# ML estimates (not first-principles results)

Formula & Symmetry & System & Theory & Remark & Result \\
\hline
Al(111) contact to Rh$_2$S$_3$(100) & - & - & ML-r²SCAN+rVV10 with HSE06 band edges & this method failed a lab check & Schottky barrier height for electrons 0.48 eV \\
LiGaO$_2$ & P$\bar{3}$m1, trigonal & - & ML-r2SCAN meta-GGA & without LO-TO splitting & highest Γ-point phonon frequency 745 1/cm \\
SbPO$_4$ & Cmcm, orthorhombic & (112) slab & ML-r²SCAN+U & - & surface energy γ 0.40 J m-2 \\
TaNi$_3$(010) contact to rhombohedral BaTiO$_3$(11$\bar{2}$0) & - & - & ML-r²SCAN+rVV10 with HSE06 band edges & this method failed a lab check & Schottky barrier height for electrons 0.22 eV \\
La$_6$Bi$_2$Te$_3$S & C2/m, monoclinic & - & ML-r²SCAN+rVV10 & - & bulk elastic modulus 60 GPa \\
Ag$_2$CdGeS$_4$ & Pna2$_1$, orthorhombic & (210) slab, from the bulk band edges & ML-r2SCAN meta-GGA & - & IP 6.03 eV \\
amorphous Hf59Si41 oxynitride with 22% N & - & - & ML-r²SCAN with HSE06's shift & a learned potential made the glass; this method failed a lab check & estimated Tauc gap 4.35 eV \\
ScRh contact to CdS(0001) & - & - & ML-r²SCAN with HSE06 band edges & this method failed a lab check & Schottky barrier height for electrons -0.23 eV \\
Na$_2$CeP$_2$S$_7$ & P2$_1$/c, monoclinic & (001) slab & ML-r²SCAN+rVV10 & - & surface energy γ 0.34 J m-2 \\
GaSb$_{0.5}$As$_{0.5}$/ZnTe on a (001) Si substrate & - & - & ML-HSE06 + spin-orbit coupling & this method failed a lab check & valence band discontinuity ΔE$_v$ (positive if higher in the first layer) 0.32 eV \\
AlV$_3$O$_9$ & C2/c, monoclinic & Au$_{O}$ center, at the allowed chemical potentials that minimize its formation energy & ML-r²SCAN with HSE06 band edges & further charges may be stable & formation energy with the Fermi level at midgap 2.52 eV \\
Ho$_4$VAg$_3$ & Pmmm, orthorhombic & - & ML-r2SCAN meta-GGA & - & Drude plasma frequency 2.87 eV \\